## Na(110) on ZrO2(001) (baddeleyite structure)
ML-r2SCAN+rVV10 with HSE06 band edges results
Schottky barrier Φ_n: 0.55 eV